We used a machine-learned model to estimate what the named method would give for every value below; these are not calculations or measurements. Some random noise has been added.

In ML-predicted HSE06, the defect-defect binding energy associated with silicon with a single Mn atom replacing Si sitting right next to one Ru atom in an interstitial position (remark: all defects neutral) is 2.0 eV.
The segregation energy per atom (most stable interface position minus a position inside the semiconductor) that ML-predicted r2SCAN assigns to vanadium at an interstitial site at the Si(001) face beneath a layer of amorphous Si0.7Ge0.3O2 (remark: an idealized interface; a learned potential made the glass) is -0.2 eV.
Result for interstitial Zn at the boundary between SiGe(110) and a film of ZrMo2 (relaxed from COD 1522745) (remark: an idealized interface), ML-predicted r2SCAN level, dopant segregation energy (best interface site relative to the semiconductor interior, negative if the interface is preferred): about -3.17 eV.
What does ML-predicted HSE06 give for the pair binding energy (neutral charge states, negative if unbound) of an extra Mo atom between lattice sites and an extra Nb atom between lattice sites in adjacent positions in the germanium lattice? 1.8 eV.
The short answer is that the ML-predicted r2SCAN relaxed work of separation (cost per unit area of detaching the film, with the impurity on the more favourable face) for Hf-ended orthorhombic perovskite-type SrHfO3(010) coated with TiAl(101), with F at 10.0 atoms per nm² at the boundary (remark: not checked against measurements) is about 0.6 J/m2.
In ML-predicted HSE06, the defect-defect binding energy associated with Ag at an interstitial site immediately neighbouring Ba substituting for Si in SiGe, ordered as zinc blende (the real alloy is random) (remark: all defects neutral) is 2.6 eV.
This section concerns Cu at an interstitial site at an interface site in the TaCr2/Ge(001) stack (remark: an idealized interface), whose best-site segregation energy (interface minus semiconductor interior) in ML-predicted r2SCAN is about -1.4 eV.
Based on ML-predicted r2SCAN, the segregation energy per atom (most stable interface position minus a position inside the semiconductor) for an interstitial Cu atom at the interface that Ge(110) forms with Zr3Si2 (remark: an idealized interface) is estimated at -1.77 eV.
Note on the 1NN complex of a vacancy on the Al sublattice with substitutional Fe on the La site in LaAlO3: complex binding energy (sum of the two neutral formation energies minus that of the neutral pair) with ML-predicted HSE06 is about 0.69 eV.
For the film-substrate work of separation (including relaxation, with the impurity remaining on the surface where it is more stable) for Sb(0001) deposited over 10.9 atoms of Cl per square nanometre on W2B(101) (CuAl2 structure) (remark: this method has passed no lab check, and failed one on pairs that react), the ML-predicted r2SCAN+rVV10 value is 0.42 J/m2.
Checked the ML-predicted HSE06 neutral-state binding energy for a vacancy left by a missing Ga atom as a nearest neighbour of substitutional Sc on the In site in InGaAs2 and got 0.4 eV.
Q: What is the ML-predicted HSE06 pairwise binding energy for a complex of one Cd atom in place of a host Ge atom and the Ru_i defect at nearest-neighbour separation in SiGe, ordered as zinc blende (the real alloy is random) (remark: all defects neutral)? A: about 1.6 eV.
Using ML-predicted HSE06, we find that the complex binding energy (sum of the two neutral formation energies minus that of the neutral pair) for SiGe (F-43m) containing one Mn atom in an interstitial position and Ru occupying one Si site as nearest neighbours is 1.8 eV.
Checked the ML-predicted HSE06 defect-defect binding energy for Mn at an interstitial site with substitutional Na on the Hf site as its nearest neighbour in hafnon, HfSiO4 (remark: all defects neutral) and got 8.3 eV.
